# Output of a DFT surrogate

Crystal & Space group & Method & Bulk modulus B [GPa] \\
\hline
BaRaZnUO6 & No. 216 & ML-r²SCAN+U & 121 \\